These calculated values have been blurred a little, so none is exact

monoclinic hafnia, In_Hf-N_O
functional: approximate HSE06
remark: the host may rearrange around In_Hf(+1); the host may rearrange around N_O(+6); N_O(+6) may not be converged
binding energy (positive if they attract) (Fermi level at the host's own trapped hole's level): 1.02 eV